Rough figures, taken from calculations and perturbed at random.

The approximate HSE (0/1+) CTL above the VBM for the Te-Au pair (Te_Si–Au_Si) in diamond cubic Si (Fd-3m, cubic) is 0.7 eV.
If approximate PBE0 is used for Hf on Zr's site next to Sc on Zr's site in monoclinic ZrO2 (P21/c), the resulting (1-/0) CTL above the VBM is about 1.15 eV.
What does approximate PBE0 give for the (0/2+) CTL above the VBM of the Mg-B pair (Mg_Si–B_Si) in low quartz (SiO₂) (remark: the host may rearrange around B_Si–Mg_Si(+2))? 0.49 eV.
[approximate HSE] The (2-/1-) CTL above the VBM for C on O's site next to C on O's site in alpha-Al2O3 (R-3c) (remark: a level of C_O–C_O may be missing) is about 5.47 eV.
Here the (0/1+) CTL above the VBM for Ca on Ga's site next to Zr on Ga's site in beta-Ga2O3 (C2/m) is given by approximate PBE0 as 0.5 eV.
For the Cu-Ca pair (Cuᵢ–Ca_Al) in α-Al₂O₃ (R-3c, rhombohedral) (remark: Ca_Al–Cu_i(+3) may not be converged), approximate r²SCAN gives the (2+/3+) CTL above the VBM as about -0.73 eV.
This section concerns Fe on Ga's site next to Hf on Ga's site in β-Ga2O3 (C2/m), whose (0/1+) CTL above the VBM in approximate HSE is about 3.2 eV.
With exchange and correlation described by approximate PBE0, the (0/2+) CTL above the VBM for the O-Zr pair (Oᵢ–Zr_Hf) in baddeleyite-type HfO₂ is about 1.18 eV.
The (0/1+) CTL above the VBM that approximate PBE0 assigns to C on B's site next to C on B's site in h-BN (P63/mmc) is about 4.4 eV.
The approximate r²SCAN value of the (0/1+) CTL above the VBM for the Ti-F pair (Ti_Hf–F_O) in baddeleyite-type HfO₂ is about 2.6 eV.
This section concerns the Sn-N pair (Sn_Hf–N_O) in monoclinic HfO₂, whose (1-/1+) CTL above the VBM in approximate HSE is about 1.77 eV.
In this work, the (1-/1+) CTL above the VBM for the Zn-S pair (Zn_Ga–S_O) in beta-Ga₂O₃ at the approximate r²SCAN level is 0.96 eV.
For reference, the approximate HSE (1+/2+) CTL above the VBM for the Ti-La pair (Ti_Hf–La_Hf) in ZrHfO₄ (Pc, monoclinic, ordered alloy) (remark: the host may rearrange around La_Hf–Ti_Hf(+1); the host may rearrange around La_Hf–Ti_Hf(+2)) is about 0.80 eV.
With exchange and correlation described by approximate r²SCAN, the (1-/0) CTL above the VBM for the vacancy-O pair (V_W–O_S) in 2H-WS₂ (P6₃/mmc, hexagonal) is 0.56 eV.
In the approximate r²SCAN description of Be on Ga's site next to interstitial H in zinc-blende GaAs (F-43m) (remark: at or just beyond a band edge in HSE06), the (2-/0) CTL above the VBM is 1.55 eV.
Estimated (1-/1+) CTL above the VBM for the K-Ge pair (Kᵢ–Ge_Si) in α-quartz SiO₂ (remark: the host may rearrange around Ge_Si–K_i(-1)) (approximate PBE0): 5.21 eV.
